Surrogate-model predictions

Crystal & Case & Theory & Result \\
\hline
4H-CSi & silicon-site gallium next to a nitrogen interstitial (Ga_{Si}–N_{i}) & ML-HSE06 & pairing energy for Ga_{Si} (q = 0) + N_{i} (q = +2) ⇌ (Ga_{Si}-N_{i}) (q = +2) (positive if bound) 1.15 eV \\
monoclinic HfO2 & oxygen-site phosphorus next to hafnium-site tin (PO–SnHf) & surrogate HSE06 & pairing energy for P_{O} (q = -1) + Sn_{Hf} (q = -2) ⇌ (P_{O}-Sn_{Hf}) (q = -3) (positive if bound) 0.04 eV \\